# Approximate values from a learned model for materials that may not exist (not simulated directly)

Calculations on hexagonal Al2 As4 Ca1 Rh1 Si4 Zr8 in P6₃mc with ML-DFT (r2SCAN) yield a Debye temperature of 435 K. Calculations on orthorhombic Ag4 Hg1 Ru1 in Cmmm with ML-DFT (r2SCAN) yield a Debye temperature of 214 K. Calculations on cubic Cd1 Cl3 Fr1 in Pm3̄m with ML-r²SCAN+rVV10 yield a Debye temperature of 211 K. Calculations on trigonal S2 Sb5 Sc10 Se3 in P3 with ML-r²SCAN+rVV10 yield a Debye temperature of 366 K. Calculations on monoclinic Cr3 Se4 in C2/m with ML-DFT (r2SCAN) yield a Debye temperature of 313 K. Calculations on BeSrMgF6 in P-31c with ML-DFT (r2SCAN) yield a Debye temperature of 433 K. With ML-DFT (r2SCAN), we obtain for Ba2Mg4In3Sn in P-4m2 a Debye temperature of 217 K. With ML-DFT (r2SCAN), we obtain for orthorhombic Ga1 Pt2 Zr2 in Cmmm a Debye temperature of 264 K. Calculations on orthorhombic B3 Mo2 Ni1 W1 in Cmcm with ML-DFT (r2SCAN) yield a Debye temperature of 667 K. With ML-DFT (r2SCAN), we obtain for monoclinic Al2 Ba1 Fe2 Te1 Y1 in C2/m a Debye temperature of 265 K. With ML-DFT (r2SCAN), we obtain for monoclinic Ag2 Cu2 La3 Mn1 Te8 in Pc a Debye temperature of 188 K. With ML-r²SCAN+rVV10, we obtain for cubic Ge1 Os1 Ta1 Tc1 in F4̄3m a Debye temperature of 386 K. With ML-DFT (r2SCAN), we obtain for trigonal C1 N1 Rh2 Si1 Ti5 in P3̄m1 a Debye temperature of 520 K. With ML-DFT (r2SCAN), we obtain for trigonal Ga4 Mn1 Nb1 Ti3 Zr3 in P3m1 a Debye temperature of 398 K. With ML-DFT (r2SCAN), we obtain for La3Mg5Ru2Pt in C2/m a Debye temperature of 225 K. Calculations on tetragonal Cr2 Sn1 in I4/mmm with ML-DFT (r2SCAN) yield a Debye temperature of 354 K. With ML-DFT (r2SCAN), we obtain for tetragonal Co2 Hf1 Ir1 in P4/mmm a Debye temperature of 350 K. With ML-DFT (r2SCAN), we obtain for Sc2CoAgN in P4/mmm a Debye temperature of 464 K. Calculations on RhIr2B2 in P21/m with ML-DFT (r2SCAN) yield a Debye temperature of 353 K. Calculations on triclinic Fe1 Ge2 Sr1 Zn1 in P1 with ML-DFT (r2SCAN) yield a Debye temperature of 308 K. Calculations on orthorhombic Ir4 Ru1 Zn1 in Pmmm with ML-DFT (r2SCAN) yield a Debye temperature of 415 K. With ML-DFT (r2SCAN), we obtain for orthorhombic Al1 Cr2 Ti1 in Cmcm a Debye temperature of 509 K. With ML-DFT (r2SCAN), we obtain for monoclinic La2 Pd1 Rh1 in P2₁/m a Debye temperature of 172 K. With ML-DFT (r2SCAN), we obtain for tetragonal Nb2 Zn1 Zr2 in P4/mmm a Debye temperature of 283 K. With ML-DFT (r2SCAN), we obtain for monoclinic Hf5 N12 Ta3 in Pm a Debye temperature of 479 K. With ML-DFT (r2SCAN), we obtain for tetragonal Al1 Hf3 La2 Sn4 in P4̄m2 a Debye temperature of 253 K. With ML-DFT (r2SCAN), we obtain for rhombohedral Tc8 Y3 Zr1 in R3m a Debye temperature of 208 K. With ML-DFT (r2SCAN), we obtain for cubic Co6 Sb1 Te1 in Pm3̄ a Debye temperature of 375 K. With ML-r²SCAN+U, we obtain for tetragonal Ga1 O6 Sc1 Te1 in P4₂nm a Debye temperature of 631 K. With ML-DFT (r2SCAN), we obtain for Y15Al3Ga6Pd4 in P1 a Debye temperature of 282 K. Calculations on rhombohedral Ga1 Hf4 Sb3 in R3 with ML-DFT (r2SCAN) yield a Debye temperature of 284 K. Calculations on hexagonal In2 S5 Si1 in P6₃/mmc with ML-r²SCAN+rVV10 yield a Debye temperature of 249 K.